Learned estimates of DFT results for materials that may not exist

Mg$_4$Be$_7$Zn$_9$S$_{20}$ (P1) by ML-r2SCAN → electronic permittivity 4.89
Sr$_3$Ga$_2$O$_6$ (P1) by ML-PBEsol+U → electronic permittivity 3.49
TaNi$_6$Al$_5$ (P2/m) by ML-r2SCAN → plasma frequency 3.78 eV
Ge$_{57}$Sb$_{10}$Se$_{18}$Te$_{15}$ glass by ML-r2SCAN+rVV10 (remark: a learned potential made the glass) → density 5.28 g/cm³